Estimated by a model fitted to DFT

Within ML-HSE06, an interstitial Co atom next to a single O vacancy in corundum (Al2O3) is found to have a pair binding energy at total charge +2 of 1 eV.